Estimated by a model fitted to DFT

At the surrogate hybrid DFT (HSE06) level, the nickel–potassium complex (Ni(i)–K(i)) in monoclinic HfO2 (space group P21/c, #14) (remark: shallow levels aren't counted) shows an acceptor ionization energy (0/−) of 5.09 eV.
According to estimated hybrid DFT (HSE06), the lithium–iron complex (Li(i)–Fe(i)) in Si has an Eb ((Fe(i)–Li(i))^{2+} formed from Fe(i)^{+} + Li(i)^{+}, isolated defects minus complex) of -0.25 eV.
According to ML-hybrid DFT (HSE06), In on Ga's site next to O on Ga's site in β-Ga2O3 (space group C2/m) has an Eb ((In(Ga)–O(Ga))^{2+} formed from In(Ga)^{0} + O(Ga)^{2+}, isolated defects minus complex) of 0.19 eV.
According to estimated hybrid DFT (HSE06), the yttrium–sulfur complex (YZr–SO) in monoclinic ZrO2 (space group P21/c, #14) has an Eb (Fermi level at the host's own trapped hole's level, isolated defects minus complex) of 1.12 eV.
According to surrogate hybrid DFT (HSE06), the lithium–hydrogen complex (Li(i)–H(i)) in α-quartz SiO2 has an Eb ((H(i)–Li(i))^{2+} formed from H(i)^{+} + Li(i)^{+}, isolated defects minus complex) of -1.15 eV.
According to ML-DFT (r2SCAN), migration of the Si(N)–V(N) pair in WC-type TaN has a migration barrier of 5.35 eV.
At the ML-predicted hybrid DFT (HSE06) level, Cl on N's site next to interstitial Fe in BN (space group F-43m) shows an Eb ((Cl(N)–Fe(i))^{0} formed from Cl(N)^{0} + Fe(i)^{0}, isolated defects minus complex) of 1.71 eV.
According to ML-estimated DFT (r2SCAN), palladium hopping between interstitial positions in bixbyite Sc2O3 (singly positive) has a migration barrier of 1.11 eV.